ML-r2SCAN+rVV10 with HSE06 band edges gives Pm-3m CsBr(110) on P42/mnm TiO2(101) a VBO (CsBr relative to TiO2) of 0.07 eV.